Neural-network predictions:

- Ra2InSbO6 (space group Fm-3m), (1 1 1) face, from the bulk band edges: ML-r2SCAN meta-GGA IP 4.6 eV